At the ML-r2SCAN meta-GGA level, Ta3Zr on amorphous HfSiO4 with 4.5 O/nm² between them (remark: a learned potential made the glass) shows an ideal work of separation with unrelaxed surfaces of 2.02 J/m^2. According to an ML model of the study of adsorption in HSE06+D4 (starting from r2SCAN's structures), the (31-2) surface of Dy3Y2S7 (space group C2/m) has an adsorption energy E_ads of CO calculated using HSE06 with the D4 dispersion correction of -0.90 eV. According to ML-r2SCAN+rVV10 with HSE06 band edges, cubic lanthanum aluminate (110) with a zirconium nitride (100) overlayer, fit 3 (remark: this method failed a lab check) has an Ec − EF at the interface of 0.34 eV. At the ML-r2SCAN+rVV10 level, Te-Se glass (22 at.% Se, balance Te) (remark: a learned potential made the glass) shows a ΔE_form of 0.12 eV per atom. According to ML-r2SCAN meta-GGA, InP3 on InGaAs2(001) has an energy per unit interface area of 0.74 J/m^2. At the ML-GGA-PBEsol level, C6Ru3SrV8 (space group R3) shows a formation energy from the elements of -0.36 eV per atom. According to an ML model of a dielectric-dependent hybrid with spin–orbit coupling, NaTa0.25Sb0.75O3/PbTi0.25Ge0.75O3 on LSAT(001) (remark: this method failed a lab check) has a conduction band offset Ec(second layer) − Ec(first layer) of -0.12 eV. According to ML-r2SCAN meta-GGA, In3O6Sc (space group Ia-3) (for T = 300 K) has a lattice thermal conductivity without isotope scattering of 11.5 W m-1 K-1. At the ML-r2SCAN+rVV10 with HSE06 band edges level, rhombohedral alumina(01-12) with a MnIr(101) overlayer, fit 2 (remark: this method failed a lab check) shows an Ec − EF at the interface of 4.11 eV. According to ML-r2SCAN meta-GGA, (Hf0.66Si0.25Zr0.09)O2 glass (remark: a learned potential made the glass) has an ε(0) of 14.4. According to ML-r2SCAN+rVV10, argon(111) on top of BiCuS2(001) (remark: this method failed a lab check) has a work of separation of 0.12 J/m^2. According to ML-r2SCAN+rVV10 with HSE06 band edges, an Au interstitial in Au5Na3S4 (space group R-3m) (remark: further charges may be stable) has a (0/1+) donor level above the valence band of 1.59 eV.